Sr2CuPt2In3 in Cm by ML-r2SCAN -> plasmonic quality −ε1/ε2 at 633 nm 0.34
InAg3Pd4Sr2 in #115 by ML-r2SCAN -> unscreened plasma energy of free electrons 4.19 eV
NiPd5S8 in F-43m by ML-r2SCAN -> vibrational free energy (1000 K) -328 meV/atom
Cu4NiSc in #187 by ML-r2SCAN -> universal anisotropy index 0.091
LaAu3Al7 in R-3c by ML-r2SCAN -> daylight through a 10 nm film 14.3 %
FeNi2P2Pt6 in #156 by ML-r2SCAN -> plasmonic quality −ε1/ε2 at 633 nm 0.16
TaPt3/AlN(10-10) stack by ML-r2SCAN with HSE06 band edges (remark: this method failed a lab check) -> hole barrier 2.77 eV
Ni5Mn in #12 by ML-r2SCAN -> lowest plasma frequency 5.33 eV